Neural-network predictions for known or invented materials:

| Formula | Symmetry | Method | Predicted band-gap energy [eV] |
|---|---|---|---|
| trigonal Ca3EuN3 | P312 | ML-HSE06 | 1.21 |
| trigonal BiCN13Ta6Zr12 | P-3m1 | ML-HSE06 | 0.00 |
| orthorhombic Cr11SSi24 | F222 | ML-HSE06 | 0.63 |
| triclinic C16H20N2OS | P-1 | ML-HSE06 | 3.94 |
| orthorhombic AlBF2Mg2O4 | Pnma | ML-HSE06 | 7.68 |
| monoclinic AgF5LiRh | C2/c | ML-DD-RSH-CAM with spin-orbit coupling | 5.75 |
| monoclinic C4H11BBrF4N | P2_1/m | ML-HSE06 | 6.80 |
| tetragonal RuSb16Si7Zr8 | I-4 | ML-HSEsol | 0.00 |
| triclinic GaPSSe3 | P1 | ML-HSE06 | 2.46 |
| trigonal GeH3La3N5 | P3 | ML-GW (G₀W₀@r2SCAN) | 2.66 |
| orthorhombic C14H12CdO7 | Ima2 | ML-HSE06 | 4.12 |
| rhombohedral B6O12Ra2Yb | R-3 | ML-HSE06 | 1.57 |